# Output of a DFT surrogate for materials that may not exist (not calculations)

| Compound | Method | Interface energy E_int [J/m2] |
|---|---|---|
| Hf3Ge2 on GaN(000-1) | ML-r2SCAN meta-GGA | 0.35 |